Approximate values: calculated results with some random noise added.

For Si-site vanadium complexed with C-site P in 4H-SiC, we find the approximate HSE06 E_bind for neutral pair from neutral constituents (energy cost of separating the pair) to be about 1.98 eV.
System: a Σ5(210) GB (form II) in Cu with C_i in void 2 and O_Cu at the large-volume site; functional: approximate HSE06 (Ansatz, on a learned potential's structure, coarse mesh); GB segregation energy E_seg per defect: about -0.52 eV.
In approximate dielectric-dependent hybrid + SOC, the VBM of LaScO3 relative to K0.5Ag0.5TaO3 associated with a lanthanum scandate/K0.5Ag0.5TaO3 heterostructure, coherently strained to (001)-oriented K0.5Ag0.5TaO3 is about -0.11 eV.
Estimated E_bind for neutral pair from neutral constituents (energy cost of separating the pair) for B-site Si complexed with B-site C in BN (F-43m, No. 216) (approximate HSE06): about 2.90 eV.
At the approximate HSE06 level, the E_bind for neutral pair from neutral constituents (energy cost of separating the pair) for Ga-site Zr complexed with Ga-site Li in beta-Ga2O3 (C2/m, No. 12) is about 3.8 eV.
Turning to Al migration by the interstitial mechanism in GaP (F-43m, zinc-blende, charge +1), the approximate r2SCAN three-dimensional migration energy amounts to 1.23 eV.
When Au alloyed with Cd (T = 850 K) is treated with approximate r2SCAN, the E_seg at the most stable site is -0.15 eV.
The approximate HSE06 (VASP, unrelaxed) segregation energy relative to the bulk for Se for Si in plane 4 (site 3, with 2 Ge and 2 Si as neighbours) at a contact of amorphous Ti0.50(Si,Ge)0.50 on Si0.5Ge0.5, wide sample 3 is about -1.50 eV.
In the approximate r2SCAN description of the Ga vacancy complexed with Ga-site Mn in GaN, the E_bind for Mn_Ga′ + V_Ga′ ⇌ (Mn_Ga–V_Ga)′′ (energy cost of separating the pair) is about 1.3 eV.
